TaFeBaPd intermetallic (Pmmm) was studied in ML-DFT (r2SCAN), where its C66 equals 26.8 GPa.
the lead thallium oxide PbTl2O4 (Ama2) was studied in ML-DFT (r2SCAN), where its maximum e31,f of a clamped film equals 0.97 C/m².
Within ML-DFT (r2SCAN), the calcium gold silicide Ca2Au2Si (C2/m) is found to have an ε2^inter(1.5 eV) of 19.9.
Within ML-DFT (r2SCAN), Y3Ga2Se (I4/mmm) is found to have an ε2^inter(5 eV) of 7.55.
Within ML-r2SCAN+U and HSE06, KMnTeO3F (P-6c2) is found to have a highest figure of merit for piezoelectric energy harvesting of 1.54 GPa.
the sodium uranium niobium oxide Na2U3Nb2O15 (I4_1/amd) was studied in ML-r2SCAN shifted to the HSE06 gap + SOC, where its n(E ⊥ c) at 589 nm equals 2.06.
Within ML-r2SCAN with HSE06 band edges, antisite Hg on the Ge sublattice (Hg_Ge) in HgAg2GeSe4 (Pc) (growth conditions giving the lowest defect formation energy) (remark: further charges may be stable) is found to have a formation energy (charge +1, Fermi level at VBM) of 1.61 eV.
Within ML-hybrid DFT (HSE06), Cr4Ga2F15 (Cmc21) is found to have an electronic polarizability αe of 21.2 Å³ per formula unit.
Within ML-r2SCAN+rVV10, ZrBaSeO2 (Pnma) is found to have a Young's modulus of elasticity of 131 GPa.
Ba4Zn2In intermetallic (R-3m) was studied in ML-DFT (r2SCAN), where its absorption cross section per unit volume of a small sphere in water from 700 to 1350 nm equals 7.57 μm²/μm³.
Al3V33Ni3Ru2 intermetallic (C2/m) was studied in ML-DFT (r2SCAN), where its Young's modulus of elasticity equals 201 GPa.
Within ML-DFT (r2SCAN), a (001) slab of hafnium vanadium carbide HfV2C2 (Immm) is found to have an isotropic surface stress f (tensile positive) of 1.08 N/m.